This document contains no calculations or measurements, only machine-learned estimates of what each named method would give. Some random noise has been added.

Checked the estimated r²SCAN interface segregation energy for the F_i defect in the interfacial region of Pd$_{2}$Ge/Si(111) (remark: an idealized interface) and got 0.2 eV.
The predicted best-site segregation energy for an interstitial S atom at the buried interface of TaPt$_{3}$-covered Si(110) (remark: an idealized interface), using estimated r²SCAN, is -1.7 eV.
Estimated HSE06 | a nearest-neighbor S_N–S_N pair in alpha-GaN | pair binding energy (neutral pair from neutral constituents, > 0 is attractive) | 0.8 eV
Based on estimated r²SCAN, the interface segregation energy (lowest-energy interface site minus semiconductor bulk site) for an extra N atom between lattice sites at the interface between YPt$_{3}$ and Ge(111) (remark: an idealized interface) is estimated at about -2.0 eV.
Modelling interstitial Cl in the interfacial region of Ti$_{2}$Cu$_{3}$/Ge(001) (remark: an idealized interface) with estimated r²SCAN, one finds that the energy of segregation (dopant at the optimal interface site minus dopant in the semiconductor) is -3.60 eV.
The short answer is that the estimated HSE06 binding energy (positive if they attract) (between neutral defects) for the selenium-sulfur pair (Se(Ge)–S(i)) in zinc blende SiGe (ordered arrangement of the alloy atoms) is about 1.6 eV.
